According to ML-DFT-r2SCAN, copper vanadium sulfide (Cu₃VS₄) (P-43m, no. 215) has a largest longitudinal g of 45 mV m/N.

At the ML-r2SCAN+rVV10 and r2SCAN level, As₇AlP₈ (F-43m, no. 216) shows a largest longitudinal g of 30 mV m/N.

At the ML-DFT-r2SCAN level, Zn₂GeSiP₄ (I-4, no. 82) shows a largest longitudinal g of 5 mV m/N.

According to ML-r2SCAN+U and HSE06, strontium chromium zirconium oxide (Sr₃Cr₂ZrO₉) (C2, no. 5) has a largest longitudinal g of 12 mV m/N.

According to ML-DFT-r2SCAN, yttrium chromium oxide (Y₂Cr₃O₁₂) (P-42₁m, no. 113) has a largest longitudinal g of 29 mV m/N.

According to ML-r2SCAN+rVV10 and r2SCAN, strontium phosphide (SrP₃) (P-42₁m, no. 113) has a largest longitudinal g of 21 mV m/N.

At the ML-DFT-r2SCAN level, ZnBaOSe (P6₃mc, no. 186) shows a largest longitudinal g of 61 mV m/N.

At the ML-r2SCAN+rVV10 and r2SCAN level, ZnSrGeSe₄ (Ama2, no. 40) shows a largest longitudinal g of 24 mV m/N.